Neural-network predictions for known or invented materials (not first-principles results).

With ML-DFT-r2SCAN, we obtain for Cu5Y4As8 in Amm2 a states at the Fermi level of 0.144 per eV per atom.

Calculations on VMoPt2C8 in Cmmm with ML-r2SCAN+U yield a states at the Fermi level of 0.200 per eV per atom.

With ML-DFT-r2SCAN, we obtain for Ga9Hf2Ca in Cmm2 a states at the Fermi level of 0.270 per eV per atom.

With ML-DFT-r2SCAN, we obtain for LaIrIn in P-62m a states at the Fermi level of 0.75 per eV per atom.

Calculations on In2Ni3Mg in P4/mmm with ML-DFT-r2SCAN yield a states at the Fermi level of 0.513 per eV per atom.

With ML-r2SCAN+rVV10, we obtain for AgBa4Te3 in Pm-3m a states at the Fermi level of 0.502 per eV per atom.

With ML-DFT-r2SCAN, we obtain for Ag2PtRh4As in P4/mmm a states at the Fermi level of 0.88 per eV per atom.

Calculations on AlPt2BaAs in P4/nmm with ML-DFT-r2SCAN yield a states at the Fermi level of 0.582 per eV per atom.

Calculations on Bi6Sn3Sr2Ba4 in Cmc2_1 with ML-DFT-r2SCAN yield a states at the Fermi level of 0.193 per eV per atom.

With ML-r2SCAN+rVV10, we obtain for Cr4NbU3Se13 in P-3m1 a states at the Fermi level of 0.368 per eV per atom.

Calculations on Al2V5CrGa3Ru3 in P-6m2 with ML-DFT-r2SCAN yield a states at the Fermi level of 0.457 per eV per atom.

Calculations on In14Al2NdYb7 in P6/mmm with ML-DFT-r2SCAN yield a states at the Fermi level of 0.681 per eV per atom.

Calculations on Pt2Rh5Co in I4/mmm with ML-DFT-r2SCAN yield a states at the Fermi level of 1.07 per eV per atom.

With ML-DFT-r2SCAN, we obtain for Sn4La10C3 in I4/mmm a states at the Fermi level of 0.483 per eV per atom.

Calculations on RhGa3In6La3Ca3 in P3m1 with ML-DFT-r2SCAN yield a states at the Fermi level of 0.456 per eV per atom.

With ML-DFT-r2SCAN, we obtain for Ga5Sc6O in C2/m a states at the Fermi level of 0.497 per eV per atom.

With ML-DFT-r2SCAN, we obtain for La2MgCu3 in P-3m1 a states at the Fermi level of 0.712 per eV per atom.

With ML-DFT-r2SCAN, we obtain for IrCo in P-6 a states at the Fermi level of 0.91 per eV per atom.

With ML-DFT-r2SCAN, we obtain for InMoGe in P3_212 a states at the Fermi level of 0.589 per eV per atom.

With ML-DFT-r2SCAN, we obtain for BiGa2HO in I-4m2 a states at the Fermi level of 0.0530 per eV per atom.

Calculations on Cu2Ti6W in C2/m with ML-DFT-r2SCAN yield a states at the Fermi level of 0.88 per eV per atom.

With ML-DFT-r2SCAN, we obtain for GaIn2MgBa in P-6m2 a states at the Fermi level of 0.347 per eV per atom.

With ML-r2SCAN+rVV10, we obtain for Fe2La2Ca in P4/mbm a states at the Fermi level of 0.82 per eV per atom.

With ML-DFT-r2SCAN, we obtain for LaCo2PO in Cmcm a states at the Fermi level of 0.412 per eV per atom.